* Mg3As2 [R-3c], As migration by the interstitial mechanism, charge: 3, path: the easiest: ML-r2SCAN+rVV10 on a learned potential's paths migration energy ΔEm 0.8 eV
* glassy Te81As16In3: ML-DFT-HSE06 (remark: a learned potential made the glass) estimated Eg excluding tail states 1.2 eV